Machine-learning estimates for known or invented materials (not simulated directly):

Ag$_{2}$MgSn (No. 166) by ML-r²SCAN -> free-carrier plasma frequency 6.50 eV
a-HfO$_{2}$ with a crystalline MoVN$_{2}$ metal gate by ML-r²SCAN (remark: a learned potential made the glass; this method failed a lab check) -> effective work function 3.99 eV
CuLa$_{2}$PdSi$_{4}$ (No. 38) by ML-r²SCAN -> predicted band gap 0.00 eV
BMg$_{2}$O$_{6}$Ta (No. 62) by ML-r²SCAN -> clamped-ion dielectric permittivity ε(∞) 3.53
In0.3125Ga0.6875As0.5Sb0.5/AlAs0.125Sb0.875 on GaAs(001) by ML-HSE06 + spin-orbit coupling (remark: this method failed a lab check) -> conduction-band edge of AlAs$_{0.125}$Sb$_{0.875}$ above that of In$_{0.3125}$Ga$_{0.6875}$As$_{0.5}$Sb$_{0.5}$ 0.03 eV
As$_{2}$Na$_{2}$SrZn (No. 26) by ML-r²SCAN -> effective mass of electrons 0.106 m_0
Si0.125Ge0.875/ZnSe on Si0.75Ge0.25(001) by ML-HSE06 + spin-orbit coupling (remark: this method failed a lab check) -> valence-band edge of Si$_{0.125}$Ge$_{0.875}$ above that of ZnSe 1.43 eV
VCoSi/Si(001) Schottky junction, with Se segregated at the interface by ML-r²SCAN -> interfacial energy γ 1.45 J/m2
Ti3Sb on amorphous HfO2 by ML-r²SCAN (remark: a learned potential made the glass; this method failed a lab check) -> effective work function 3.54 eV
ordered In$_{0.4}$Al$_{0.6}$Sb (No. 119) by ML-r2SCAN+rVV10 -> modulus of elasticity in shear 27.8 GPa
(131) Dy$_{3}$Hf$_{2}$K$_{3}$Mn$_{7}$Se$_{17}$ surface (No. 63), from the bulk band edges by ML-r2SCAN+rVV10 (remark: 4f levels left out) -> E$_{vac}$ − E$_{VBM}$ 4.86 eV
Al$_{2}$As$_{2}$K$_{2}$O$_{7}$ (No. 164) by ML-r²SCAN -> bulk modulus B 56 GPa